Estimates, from a fitted model

# ML-estimated band-gap energy [electron volts]; ML-estimated Debye temperature [K]; ML-estimated formation enthalpy [eV/atom]; ML-estimated fusion temperature [K]
AlSe 2.32 240 -0.98 1375
Ba0.05GeLi0.5Pb1.7S4 2.07 200 -0.62 1017
Mo0.91Sc0.09S2 (P63/mmc) 1.70 320 -1.02 1513
Cs0.2Rb0.8SbTe2 0.56 140 -0.56 878
MnCaN2 0.83 560 -0.89 1636
ZnEu2SrO5 3.16 360 -3.01 1973
H3KO2 6.28 350 -1.33 523
CoTlO3 1.04 330 -1.06 1321
H0.1Na1.9SO4 7.22 420 -2.01 1013
ZnIn2Se3.6Te0.4 1.78 200 -0.69 1294
Hg4Te7 0.75 130 -0.11 740
SmAgS2 (Fm-3m) 2.14 240 -1.53 1513
TiS1.72Se0.28 0.46 310 -1.41 1393
Ag5KP2O8 2.72 230 -1.48 1040
Tb2Hg5Se8 1.35 150 -0.84 1152
CaCs4N2 1.09 120 -0.27 700
Zr2PdK4S8 1.73 270 -1.52 1233
TbKRb2I6 (Fm-3m) 3.61 110 -1.68 927
YBaClO2 5.43 330 -3.47 2071
Hg3SbSBr7 2.71 110 -0.60 555
Zr2LiCu3O6 3.30 390 -2.34 1710
Bi2K3F9 4.83 260 -2.69 926
Ba0.35Sr1.65ZnWO6 3.63 360 -2.72 1880
Ca1.9Mg0.1Bi 0.43 220 -0.88 1657
ZrS1.6Te0.4 1.02 250 -1.63 1662
Cs4Pb0.95Co0.05I6 3.19 95 -1.44 798
Hf0.67Ti0.33Se2 0.43 200 -1.37 1488
W3Gd8O21 3.91 390 -3.34 2273
Sr2ZnNi2(SO)2 1.25 290 -1.71 1501
KHo(TeS3)2 (Pnma) 1.81 200 -0.84 900
BaZr0.47Ti0.53O3 3.26 510 -3.56 2467
Cd3Te2Cl2 2.57 150 -0.82 908